Surrogate-model predictions

| formula | functional | work of separation [J/m²] |
|---|---|---|
| Fd$\bar{3}$m LaMg$_2$(111) on a Pm$\bar{3}$m Sc$_3$InN(111) substrate | ML-estimated r2SCAN+rVV10 | 2.3 |